Machine-learning estimates, not calculations

According to surrogate HSE06, the I-Ca pair (I_O–Ca_Al) in theta-alumina (remark: shallow levels aren't counted) has a transition level above valence band (0/-2) of 6.55 eV. At the ML-HSE06 level, Taᵢ migration in gallium arsenide (GaAs) (F-43m) (zinc-blende, +1 charge state) shows a migration barrier of 1.64 eV. At the ML-predicted HSE06 level, the Y-La pair (Y_In–La_In) in zinc-blende indium phosphide (F-43m) shows a binding energy (positive if they attract) (La_In(0) + Y_In(0) → La_In–Y_In(0)) of -0.04 eV. According to estimated HSE06, In on Zr's site next to a vacancy of O in HfZrO4 (Pc) (an ordered alloy) (remark: shallow levels aren't counted) has a transition level above valence band (+1/-1) of 3.74 eV.